Estimates, from a fitted model

Columns: ML-estimated temperature of fusion [K]; ML-estimated formation enthalpy [eV/atom]; ML-estimated thermal conductivity λ [W m⁻¹ K⁻¹]; ML-estimated mean atomic volume [Å³/atom]; ML-estimated bulk modulus B [GPa]
Sc3CF5 is 1659 -3.40 4.59 12.84 100
C$_{14}$H$_{20}$MgF$_{12}$N$_{2}$O$_{2}$ is 355 -0.82 1.89 9.73 11.5
BiS is 959 -0.30 0.94 26.7 40.1
MnBi$_{3}$ is 667 -0.04 6.9 28.0 38.8
SnP$_{2}$ (Pbam, orthorhombic) is 896 -0.13 6.6 21.4 36.0
TbLuO3 is 2516 -3.87 2.62 13.77 160
Na$_{2}$SI$_{6}$ is 586 -0.54 0.62 37.1 13.2
Be$_{0.3}$Mg$_{0.7}$O is 2374 -3.11 19.0 8.76 166
Cs$_{6}$InPd$_{3}$I$_{21}$ is 637 -0.89 0.482 41.6 12.6
Zr$_{6}$Al$_{16}$Zn$_{7}$ is 1443 -0.46 25.0 16.88 100
BrClSr (Pnma) is 1027 -2.71 0.99 28.5 34.9
RbFe$_{2}$Br$_{3}$Cl$_{4}$ is 586 -1.18 1.10 28.6 14.6
Rb$_{3}$YZrAg$_{2}$Te$_{6}$ is 1214 -1.08 0.440 34.1 22.7
Nb$_{5}$Pb$_{3}$ is 1662 -0.04 7.2 20.0 127
Pt$_{3}$Pb$_{2}$Se$_{2}$ is 1080 -0.35 4.08 21.5 77
Na$_{2}$Mo$_{2}$TeO$_{10}$ is 997 -1.84 2.11 13.44 47.7
KTl$_{4}$Hg$_{2}$I$_{6}$Cl$_{3}$ is 582 -0.80 0.228 35.6 15.7
Na$_{8}$SnO$_{6}$ (R$\bar{3}$, rhombohedral) is 1353 -1.71 4.13 13.46 61
MgHg$_{2}$Cl$_{6}$ is 605 -1.22 0.71 26.4 17.5
Cu$_{2}$WN$_{4}$C$_{4}$ is 803 0.29 3.29 16.64 31.1
Cs$_{2}$PdBr$_{4}$ is 734 -1.44 0.79 41.8 10.6
Cs$_{3}$EuCl$_{6}$ (Fm$\bar{3}$m, cubic) is 985 -2.37 0.89 38.7 14.6
Hf11In10 (I4/mmm) is 1866 -0.29 23.0 21.6 102
GaB$_{3}$Br$_{9}$Cl$_{3}$ is 274 -0.86 0.91 30.3 7.8
Ba$_{2}$Nb$_{2}$O$_{7}$ is 1748 -3.18 1.30 14.53 94
P$_{8}$Se$_{5}$ is 601 -0.13 3.86 25.5 11.8
Ag3EuBr6 is 702 -1.07 0.459 28.7 24.4
Ba$_{2}$ScF$_{7}$ is 1306 -4.25 2.20 15.26 59
DySeI is 1626 -1.90 1.78 34.3 23.6
NiPtGe is 1222 -0.40 9.3 13.38 191
BeSi is 1201 0.02 43.7 12.57 104
InH$_{9}$Ge$_{3}$ is 328 0.14 2.59 14.42 11.3